* cubic GaP(110)/orthorhombic SrBi2Ta2O9(100) heterojunction: ML-r²SCAN+rVV10 with HSE06 band edges E_v(GaP) - E_v(SrBi2Ta2O9) 2.4 eV